Learned estimates of DFT results (not calculations):

Q: What does ML-r²SCAN+rVV10 give for HgMnZrP₃H₃O₉ (Cm) (remark: without LO-TO splitting)?
A: The highest Γ-point phonon frequency is 2701 cm-1.

Q: What does ML-r2SCAN meta-GGA give for a-Si₀.₄₇La₀.₃₉Ta₀.₁₄O₁.₀₆N₀.₅₄ (remark: a learned potential made the glass)?
A: The energy of formation (E_form) is -2.59 eV atom⁻¹.